| compound | space group | system | method | remark | result |
|---|---|---|---|---|---|
| Pb3Ba5As2O16 | P-3m1 | - | ML-HSE | - | high-frequency dielectric constant ε∞ 4.8 |
| P dissolved in Ni at 800 K | - | - | ML-r²SCAN | - | Gibbs energy of GB segregation -1.0 eV |
| LiBe4P3 | Cm | (100) face | ML-RPBE | - | ΔE_H (RPBE) 0.6 eV |
| Gd3MnO7 | Cmc2_1 | - | ML-r²SCAN | without LO-TO splitting | highest-frequency Γ mode without LO–TO splitting 747 1/cm |
| Pb2TeBr2 | P-3m1 | (0001) face | ML-r2SCAN+rVV10 | - | specific surface energy 0.1 J/m2 |
| amorphous W83Si17 oxynitride with 56% N | - | - | ML-r2SCAN+rVV10 | a learned potential made the glass | Young modulus 120 GPa |
| Nd3PmPa4O16 | P-4m2 | - | ML-r²SCAN | - | bulk modulus K 194 GPa |
| Ga0.0625In0.9375As/In0.5Al0.5As0.5Sb0.5 (substrate: InAs(001)) | - | - | ML-HSE06 with spin–orbit coupling | this method failed a lab check | band offset VBM(In0.9375Ga0.0625As) − VBM(In0.5Al0.5As0.5Sb0.5) -0.1 eV |
| Ca11In3O5 | Pnnm | - | ML-r²SCAN | - | plasma energy 1.9 eV |
| crystalline Hf3MoN4/a-ZrO2 stack, with 2 interfacial O atoms per nm² | - | - | ML-r²SCAN | a learned potential made the glass; this method failed a lab check | eWF 3.7 eV |
| BaBe2As2 | P-3m1 | - | ML-r²SCAN | - | electronic contribution to the dielectric constant from r2SCAN 10 |
| CsPrHgSe3 | Cmcm | neutral Se vacancy, Se-rich | ML-r2SCAN+rVV10 | - | defect formation energy 1.8 eV |
| Ac4SiO8 | Pnma | - | ML-r²SCAN | - | εs 20 |
| VRh3/AlN(0001) Schottky junction | - | - | ML-r2SCAN with HSE06 band edges | this method failed a lab check | Schottky barrier Φn 3.3 eV |
| ZnInF5 | C2/c | - | ML-HSE | - | estimated bandgap energy 5.6 eV |
| Mg2AlSn | Fm-3m | (110) face | an ML model of the study of adsorption in HSE06 (starting from r2SCAN+rVV10's structures) | - | hybrid-DFT (HSE06) adsorption energy for *S -1.7 eV |
| AgTaO3/Y0.5La0.5ScO3 (substrate: CaZrO3(001)) | - | - | an ML model of a dielectric-dependent hybrid with spin–orbit coupling | this method failed a lab check | band offset VBM(AgTaO3) − VBM(La0.5Y0.5ScO3) 0.7 eV |
| Os3P2 | R-3m | (10-110) surface | ML-r²SCAN | - | E_vac − EF 5.0 eV |
| X1 phase Y2SiO5 | - | Ga substitutional on Si (Ga_Si) | ML-HSE | further charges may be stable | charge-state transition level (0/-) referenced to the VBM 1.0 eV |
| a-Al0.6Y0.24Ta0.16O1.66 | - | - | ML-r2SCAN+rVV10 | a learned potential made the glass | Young modulus 129 GPa |
| CoIn/a-HfO2 stack | - | - | ML-r²SCAN | a learned potential made the glass; this method failed a lab check | eWF 4.0 eV |
| NaLiZrSe3 | P21/m | - | ML-r²SCAN | - | mean κ_lat at 300 K with no phonon–isotope scattering (r2SCAN phonon BTE) 1.4 W m⁻¹ K⁻¹ |
| Ti5Ta4Sn4C6 | P3m1 | - | ML-r²SCAN | - | bulk modulus K 171 GPa |
| Cmcm InVO4(010) on R-3m Ca2PI(10-14) | - | - | ML-r2SCAN+rVV10 with HSE06 band edges | - | band offset VBM(InVO4) − VBM(Ca2PI) -3.2 eV |
| Ca2Ag2AlV3O12 | C2 | (110) face | ML-r²SCAN | - | specific surface energy 0.7 J/m2 |
| amorphous LaTaO4 on Ge | - | - | ML-r2SCAN with hybrid band edges | a learned potential made the glass; this method failed a lab check | electron tunneling barrier 2.5 eV |
| Al0.4375In0.5625P/In0.4375Al0.375Ga0.1875P (substrate: Si0.25Ge0.75(001)) | - | - | ML-HSE06 with spin–orbit coupling | this method failed a lab check | band offset VBM(In0.5625Al0.4375P) − VBM(In0.4375Al0.375Ga0.1875P) 0.0 eV |
| Cs2Mo3PtO11 | C2/c | (11-1) surface | ML-r²SCAN | - | E_vac − E_VBM 5.2 eV |
| Ba14Al7InGa8Pb2Se40 | Cmc21 | Pt on Se's site | ML-HSE | further charges may be stable | charge-state transition level (+/0) referenced to the VBM 0.7 eV |
| PdIn6B2O8 | Fm-3m | - | ML-r²SCAN | - | εs 16 |
| HoMgAgAsP | P-42m | - | ML-r2SCAN+rVV10 | - | modulus of rigidity (G) 44 GPa |
| Ta6Si2B | P-62m | (20-21) face | ML-r²SCAN | - | specific surface energy 2.9 J/m2 |